Within ML-r2SCAN+rVV10 with HSE06 band edges, cubic PbF<sub>2</sub> (111) on top of tetragonal InGaAs<sub>2</sub> (100) [zincblende (110)] is found to have a valence offset (film less substrate) of -3.2 eV.
Within ML-r2SCAN+rVV10 with HSE06 band edges, trigonal Se (10-10) on top of tetragonal SrCu<sub>2</sub>O<sub>2</sub> (101) is found to have a valence offset (film less substrate) of 0.0 eV.
Cmce Bi2TeO6(010) on P43212 ZnP2(001) was studied in ML-r2SCAN+rVV10 with HSE06 band edges, where its valence offset (film less substrate) equals -1.5 eV.
Fm-3m Na2Se(111) on Pnma La2TiO5(001), fit 2 was studied in ML-r2SCAN+rVV10 with HSE06 band edges, where its valence offset (film less substrate) equals 1.5 eV.
Within ML-r2SCAN+rVV10 with HSE06 band edges, zircon-type NbBO<sub>4</sub> (100) on top of cubic CuBr (110) is found to have a valence offset (film less substrate) of -2.9 eV.
Within ML-r2SCAN+rVV10 with HSE06 band edges, P-3m1 La2O2S(0001) on I-42d CuInSe2(110) is found to have a valence offset (film less substrate) of -1.4 eV.
cubic ZnSe (110) on top of rhombohedral Bi<sub>2</sub>Se<sub>3</sub> (0001) was studied in ML-r2SCAN+rVV10 with HSE06 band edges, where its valence offset (film less substrate) equals -0.2 eV.
tetragonal PrOBr (001) on top of SnTa<sub>2</sub>O<sub>6</sub> (100) (C2/c) was studied in ML-r2SCAN+rVV10 with HSE06 band edges (remark: 4f levels left out), where its valence offset (film less substrate) equals -2.3 eV.
Within ML-r2SCAN+rVV10 with HSE06 band edges, orthorhombic SrCaSn (100) on top of cubic CdSe (110) is found to have a valence offset (film less substrate) of 1.5 eV.
Within ML-r2SCAN+rVV10 with HSE06 band edges, cubic InAs (110) on top of rhombohedral LaAlO<sub>3</sub> (01-12), fit 3 is found to have a valence offset (film less substrate) of 2.3 eV.
Within ML-r2SCAN+rVV10 with HSE06 band edges, hexagonal WS<sub>2</sub> (0001) on top of orthorhombic V<sub>2</sub>MoO<sub>8</sub> (010) is found to have a valence offset (film less substrate) of 1.8 eV.
hexagonal AlN (10-10) on top of orthorhombic MgTe<sub>2</sub>O<sub>5</sub> (110) was studied in ML-r2SCAN+rVV10 with HSE06 band edges, where its valence offset (film less substrate) equals -0.8 eV.